Surrogate-model predictions

We ran ML-estimated HSE06 on a Cu interstitial beside interstitial Co in m-HfO2 (remark: shallow levels aren't counted) and found that its transition level above valence band (+4/+3) is 1.87 eV.